According to ML-r2SCAN meta-GGA, Ag<sub>9</sub>GaS<sub>6</sub> (space group P1) has an integrated intensity of the strongest infrared absorption band of 492 km/mol. According to ML-r2SCAN+U and HSE06, LaCrUO6 (space group P-31c) has an integrated intensity of the strongest infrared absorption band of 3162 km/mol. At the ML-r2SCAN+U and HSE06 level, ZnW<sub>2</sub>O<sub>6</sub> (space group C2/m) shows an integrated intensity of the strongest infrared absorption band of 2498 km/mol. According to ML-r2SCAN+rVV10 and PBEsol+U, KNa<sub>2</sub>SbCl<sub>6</sub> (space group R3) has an integrated intensity of the strongest infrared absorption band of 595 km/mol. At the ML-r2SCAN+rVV10 and r2SCAN level, ZnInSeS (space group P3m1) shows an integrated intensity of the strongest infrared absorption band of 387 km/mol. According to ML-r2SCAN+rVV10 and r2SCAN, BaAg<sub>2</sub>Sn<sub>4</sub>Se<sub>7</sub>S<sub>4</sub> (space group R-3) has an integrated intensity of the strongest infrared absorption band of 1184 km/mol. At the ML-r2SCAN meta-GGA level, Ag<sub>2</sub>AlInO<sub>4</sub> (space group I-4) shows an integrated intensity of the strongest infrared absorption band of 1381 km/mol. According to ML-r2SCAN+U and HSE06, perovskite SmVO<sub>3</sub> has an integrated intensity of the strongest infrared absorption band of 806 km/mol. At the ML-r2SCAN meta-GGA level, Lu<sub>3</sub>Dy<sub>5</sub>O<sub>12</sub> (space group P1) shows an integrated intensity of the strongest infrared absorption band of 2033 km/mol. According to ML-PBEsol+U, Sr<sub>3</sub>MgIrO<sub>6</sub> (space group R-3c) has an integrated intensity of the strongest infrared absorption band of 1718 km/mol. According to ML-r2SCAN+U+rVV10 and HSE06, MgV<sub>2</sub>F<sub>12</sub> (space group P-1) has an integrated intensity of the strongest infrared absorption band of 1216 km/mol. At the ML-r2SCAN meta-GGA level, ThO<sub>2</sub> (space group Fm-3m) shows an integrated intensity of the strongest infrared absorption band of 2850 km/mol. According to ML-r2SCAN meta-GGA, Lu<sub>2</sub>Bi<sub>4</sub>BrClO<sub>8</sub> (space group P31m) has an integrated intensity of the strongest infrared absorption band of 4674 km/mol. At the ML-r2SCAN meta-GGA level, Au<sub>2</sub>O<sub>3</sub> (space group Fdd2) shows an integrated intensity of the strongest infrared absorption band of 592 km/mol. At the ML-r2SCAN meta-GGA level, Ba<sub>2</sub>SrMg<sub>3</sub>Ti<sub>4</sub>H<sub>28</sub> (space group P-1) shows an integrated intensity of the strongest infrared absorption band of 6415 km/mol. According to ML-r2SCAN meta-GGA, Na<sub>3</sub>Ba<sub>2</sub>NbN<sub>4</sub> (space group C2/c) has an integrated intensity of the strongest infrared absorption band of 1650 km/mol.